Estimates, from a fitted model

Columns: ML-estimated Young's modulus [GPa]; ML-estimated modulus of compression [GPa]
Na2Ge2O5: 77, 56
Ni2C: 190, 218
TaP₀.₀₂₉₈As₀.₉₆₄₂ [Fm3̄m]: 240, 193
Ti₀.₇V₀.₃C [Fm3̄m]: 480, 254
Al3 Fe1 Hf1: 190, 131
TaN2: 506, 355
Pr₀.₇₅Y₀.₂₅Pd₀.₇₉Bi₁.₉₈: 71, 76
Mg₂.₉₉Y₀.₀₁Sb₁.₆₂Bi₀.₃₈: 39, 41.6
Sc₁.₀₅Yb₀.₉₅Si₂O₇: 200, 158
Ni16Mn6Ge7 [Fm-3m]: 130, 146
Ti₅Ga₀.₈₉Ge₂.₁₁ [P6₃/mcm]: 200, 125
Ti₀.₉₄₂Mn₀.₅₇₀₆Fe₁.₃₃₁₄Mo₀.₁₅₆: 220, 186
Pt₀.₆₂Zn₀.₃₈: 190, 213
Rh2.91Pd0.09Tl2S2: 90, 85
Al1 C1 N1 Zr3: 270, 168
As4 C1 Hf1 Nb4 [Fm3̄m]: 220, 171